Machine-learning estimates, not calculations

## oP10-CrB4(001)/β-Ta2N(11-2-1) junction
surrogate r2SCAN+rVV10 results
ideal work of separation: 4.54 J m⁻²

## Nb(110) on Mo-ended Mo3Si(110) (A15 structure)
surrogate r2SCAN+rVV10 results
remark: this method has passed no lab check, and failed one on pairs that react
ideal work of separation: 4.67 J m⁻²

## P6/mmm SrAg5(0001) on R-3m Bi2Te3(0001)
surrogate r2SCAN+rVV10 results
remark: this method failed a lab check: work of separation
ideal work of separation: 0.89 J m⁻²

## P63/mmc Ti3SiC2(0001) on Fddd Ag2SeO4(001)
surrogate r2SCAN+rVV10 results
remark: this method failed a lab check: work of separation
ideal work of separation: 6.01 J m⁻²

## cubic ErSb(100)/hexagonal AlB2(10-12) junction
surrogate r2SCAN+rVV10 results
ideal work of separation: 1.63 J m⁻²

## I-42m NiSi3P4(100) on R-3c CaCO3(10-14)
surrogate r2SCAN+rVV10 results
ideal work of separation: 0.28 J m⁻²

## Fm-3m Ag(100) on Fm-3m Pb(100)
surrogate r2SCAN+rVV10 results
ideal work of separation: 1.48 J m⁻²

## tetragonal Si3Ge(112) [diamond structure (110)]/cubic YNiBi(110) junction
surrogate r2SCAN+rVV10 results
ideal work of separation: 1.96 J m⁻²

## cubic RhSi(111)/cubic LaSn3(100) junction
surrogate r2SCAN+rVV10 results
ideal work of separation: 2.72 J m⁻²

## hexagonal Sc5Ge3(10-10)/cubic ErAuSn(110) junction
surrogate r2SCAN+rVV10 results
remark: this method failed a lab check: work of separation
ideal work of separation: 2.51 J m⁻²

## cubic Ir(100)/anti-ThCr2Si2-type La2BiO2(103) junction
surrogate r2SCAN+rVV10 results
ideal work of separation: 2.48 J m⁻²

## L21 Co2FeAl(100)/rhombohedral Al4C3(0001) junction
surrogate r2SCAN+rVV10 results
remark: this method failed a lab check: work of separation
ideal work of separation: 2.78 J m⁻²

## TiAl(101) on top of Si-terminated Ti3SiC2(0001)
surrogate r2SCAN+rVV10 results
remark: this method has passed no lab check, and failed one on pairs that react
ideal work of separation: 3.85 J m⁻²

## I41/amd Mo2N(001) on Pm-3m YPt3(111)
surrogate r2SCAN+rVV10 results
ideal work of separation: 3.21 J m⁻²

## orthorhombic CaCl2(110)/rhombohedral RbSmSe2(10-14) junction
surrogate r2SCAN+rVV10 results
ideal work of separation: 0.63 J m⁻²

## Fm-3m ScAs(100) on P42/n Zr3Ge(100)
surrogate r2SCAN+rVV10 results
ideal work of separation: 2.21 J m⁻²

## Sb(0001) on top of PbWO4(001)
surrogate r2SCAN+rVV10 results
remark: this method failed a lab check: a work of adhesion's change between two substrates
ideal work of separation: 0.31 J m⁻²

## cubic CoSi2(111)/cubic MgAu(110) junction
surrogate r2SCAN+rVV10 results
ideal work of separation: 2.15 J m⁻²

## tetragonal Nb4O5(100)/cubic K2SiF6(110) junction
surrogate r2SCAN+rVV10 results
remark: this method failed a lab check: work of separation
ideal work of separation: 0.62 J m⁻²

## monoclinic ScNbO4(010)/trigonal CdAs2O6(10-10) junction
surrogate r2SCAN+rVV10 results
ideal work of separation: 0.95 J m⁻²

## P63/mmc Re(10-10) on Fm-3m Rb2Se(110)
surrogate r2SCAN+rVV10 results
remark: this method failed a lab check: work of separation
ideal work of separation: 1.06 J m⁻²

## cubic ScPt(111)/tetragonal Ga2Te5(100) junction
surrogate r2SCAN+rVV10 results
remark: this method failed a lab check: work of separation
ideal work of separation: 2.05 J m⁻²

## cubic ZrRu(110)/hexagonal LaBr3(10-10) junction
surrogate r2SCAN+rVV10 results
remark: this method failed a lab check: work of separation
ideal work of separation: 0.72 J m⁻²

## CuAu(101) on PtCoO2(01−12) (delafossite structure)
surrogate r2SCAN+rVV10 results
remark: this method has passed no lab check, and failed one on pairs that react
ideal work of separation: 1.91 J m⁻²